A germanium substitutional on antimony (Ge_Sb) in Sb2Se5 (space group P41212) was studied in ML-r2SCAN with HSE06 band edges (remark: further charges may be stable), where its ε(0/-) − Ev equals 0.6 eV.
Within ML-r2SCAN, Lu6Nb3C8 (space group P-31m) is found to have an estimated Eg of 0.0 eV.
Pd2Zn3B3S8 (space group P-4) was studied in ML-r2SCAN, where its formation energy per atom equals -0.6 eV per atom.
A (221) slab of Al2Ac4O9 (space group Pmma) was studied in ML-r2SCAN, where its surface energy γ equals 1.1 J/m^2.
Within ML-r2SCAN+rVV10 with HSE06 band edges, K(110) on KCl(001) (rock salt structure) is found to have an Ec − EF at the interface of 0.9 eV.
amorphous Mo67Hf27Si6 oxynitride with 12% N was studied in ML-r2SCAN+rVV10 (remark: a learned potential made the glass), where its ΔEf equals -2.5 eV per atom.
SrCaCo4Sn2O12 (space group R3) was studied in ML-r2SCAN+U and HSE06, where its ε(0) equals 13.
Within ML-r2SCAN, a neutral vacancy on the gallium sublattice (V_Ga) in Ir7Ga5Al3Sc3 (space group Immm) (Ga-rich) is found to have a formation energy E_f of 1.8 eV.
In2Al5IrO12 (space group P-1) was studied in ML-HSE06 with spin-orbit coupling where it matters, over all directions, where its electron effective mass equals 0.4 m₀.
Within ML-r2SCAN+rVV10 with HSE06 band edges, R-3c AlF3(01-12) on Pnma SrSnO3(001), fit 2 is found to have a valence band offset (AlF3 relative to SrSnO3) of -2.8 eV.
the monolayer phosphorene/Mo(111) interface was studied in ML-r2SCAN+rVV10, where its unrelaxed work of separation W_sep equals 5.6 J/m^2.
A (21-31) slab of AgPdLa (space group P-62m) was studied in ML-r2SCAN, where its surface energy γ equals 1.0 J/m^2.